# Learned estimates of DFT results for materials that may not exist (not first-principles results)

ML-r2SCAN+rVV10 gives a rhombohedral alumina (11-23)/indium monotelluride (111) junction (remark: this method failed a lab check) an ideal work of separation of 0.91 J m⁻². ML-r2SCAN+rVV10 predicts that Pnma CaSnO3(010) on I4mm Pb2ZrTiO6(110) [perovskite (100)] (remark: this method failed a lab check) has an ideal work of separation of 2.85 J m⁻².